Predictions of a model fitted to DFT for real and hypothetical materials (not calculations):

We ran ML-r2SCAN+rVV10 with HSE06 band edges on the Fd-3m Ca2Ta2O7(100)/Pnma SrCaSn(001) interface and found that its hole barrier from Ca2Ta2O7 into SrCaSn is -3.16 eV.